Estimates, from a fitted model

For each compound: ML-estimated high-frequency dielectric constant; ML-estimated Debye θ [kelvins]
Ba3Cd6Ca3Zn3Sb10 = 14.1 208
Pb0.7Sn0.3Te = 37.2 178
DyCl3F12 = 2.30 180
HgBr1.4F0.6 = 4.17 115
CrGe3I9 = 7.1 129
Bi0.1La0.9VO4 = 4.26 365
InSb4Te7 = 39.1 167
ZnNa2ZrO4 = 3.49 490
Mg6Mn5S16 = 6.2 374
PtTa2S5 = 17.3 219
AgNbSiO5 = 4.23 403
Cs2MnAs2S6 [P21/c] = 4.74 173
Cd0.3Ba0.7S = 5.2 231
Li0.5SnPb1.75Se2S2 = 10.5 179
ScLa3O6 = 4.01 409
La0.9Y0.1N0.94 = 9.7 363